Estimates, from a fitted model

# ML-estimated lattice constant a [Å]; ML-estimated bulk modulus [GPa]
CaCr2As2 (space group I4/mmm) = 3.908 66
Mn2Ag (space group Fd-3m) = 3.928 88
Na2Zn(SiSe3)2 (space group I4/mcm) = 8.79 24.7
V0.75Nb0.25Fe2Si (space group Fm-3m) = 5.980 218
La3Cu9H19Br8O19 (space group R-3) = 7.96 40.0
MnNi2P (space group Fm-3m) = 7.66 162
TmBRh4 (space group P6/mmm) = 5.264 204
KGaTe2 (space group I4/mcm) = 8.59 20.0
Rh1.02Ru0.2Te2 (space group P-3m1) = 6.304 86
TlMnCrF6 (space group P321) = 8.48 51
PdH5SI4O3F3 (space group R-3) = 9.35 10.8
Sr6(NiO3)5 (space group R32) = 9.78 125
Er5Sn3Cl (space group P63/mcm) = 9.31 71
Al2Pd (space group Fm-3m) = 5.899 122
Co0.2Li0.8As2.92 (space group Im-3) = 8.24 45.4
Y3Te4O12F (space group P63mc) = 10.15 57
Li2MoF4O2 (space group I4/mmm) = 5.167 35.9
In2PtO4 (space group Fd-3m) = 9.47 189
MnAl0.3Sb1.7Te4 (space group R-3m) = 4.518 32.9
Te4Rh3 (space group I-43d) = 7.89 88
Er2H2C (space group P-3m1) = 3.738 92
Y0.89Lu0.11VO4 (space group I41/amd) = 7.21 133
Cu1.74Ag0.04Se (space group Fm-3m) = 7.77 79
MgNbPt2Sb2 (space group I-42d) = 6.88 136
EuGe12S4 (space group Im-3) = 9.42 49.3
Pr5BiGe3 (space group P63/mcm) = 9.00 64
BiZnPO (space group R-3m) = 3.991 61
TiOF (space group P4/nmm) = 4.336 124
Ba2NbGaO6 (space group Fm-3m) = 7.82 159
W0.71Mo0.29B2 (space group P63/mmc) = 3.067 323
CdCu3BrO6F (space group P63/mmc) = 7.27 51
Gd3Ti2C6 (space group P63/m) = 7.12 135